Estimates, from a fitted model

compound | ML-estimated volume modulus [GPa]
Cu1 Fe2 Se3 | 38
B8N [I4/mmm] | 200
yttrium sesquiselenide | 55
Mg0.35In0.35Al0.15Li0.15B2 | 140
Er2 Nd4 O25 W7 | 150
Be6 Mo4 O30 Si3 Zn6 | 90
K0.8Cs0.2Br | 15
sodium hexafluoroindate | 42
Y0.2Ag0.8Pt3B | 210
Ti3Sn2Ge0.16Si0.84 | 120
Ni2 P2 Yb1 | 140
Cl3 Cs1 Te6 | 18
Br9 Cs2 Nb3 | 16
Al1 B4 [#127] | 190
B2 La1 Sn2 | 90
O23 Rb12 Si7 Sr3 | 54